These calculated values have been blurred a little, so none is exact

Compound; System; Functional; Thermodynamic 0/-1 level above the valence band [eV]
m-HfO2; substitutional F on the O site adjacent to a vacancy on the O sublattice; approximate HSE06; 5.59